Machine-learning estimates, not calculations

When cubic LaPd3 (100)/rhombohedral Sb2Te2Se (0001) is calculated with ML-estimated r2SCAN+rVV10 (remark: this method failed a lab check: work of separation), the ideal work of separation is 1.41 J m-2.
We ran ML-estimated r2SCAN+rVV10 on α-Ti2Se (010)/hexagonal InN (10-10) (remark: this method failed a lab check: work of separation) and found that its ideal work of separation is 2.93 J m-2.
When B20 PdGa (110)/monoclinic ZrTe3 (001) is calculated with ML-estimated r2SCAN+rVV10, the ideal work of separation is 1.14 J m-2.
When hexagonal TiSe (10-10)/hexagonal NbN (10-12) is calculated with ML-estimated r2SCAN+rVV10, the ideal work of separation is 2.84 J m-2.